Approximate values from a learned model for known or invented materials (not first-principles results).

Compound; Symmetry; System; Functional; Remark; Result
junction between InxGa1−xP (x = 0.9375) and CdS0.6875Se0.25Te0.0625 (substrate: GaSb(110)); -; -; ML-HSE06 + spin-orbit coupling; this method failed a lab check; hole barrier from the first layer into the second 0.6 eV
Mo; Im-3m; dilute Rh solute; ML-r2SCAN; -; heat of solution from its element 0.6 eV